Rb₂PaTaO₆ (space group Fm3̄m, cubic) was studied in ML-DFT-r2SCAN, where its bulk modulus equals 169 GPa.
ZrSc₃C (space group P4/mmm, tetragonal) was studied in ML-DFT-r2SCAN, where its bulk modulus equals 88 GPa.
Within ML-r²SCAN+rVV10, KIn₄ (space group I4/mmm, tetragonal) is found to have a bulk modulus of 34.1 GPa.
Within ML-DFT-r2SCAN, NaBa4Ru3O12 (space group P63mc) is found to have a bulk modulus of 100 GPa.